a-Ti21.6Nb6.5Ge4.2O67.7 by ML-r2SCAN+rVV10 (remark: a learned potential made the glass) -> energy of formation from the elements -3.0 eV atom⁻¹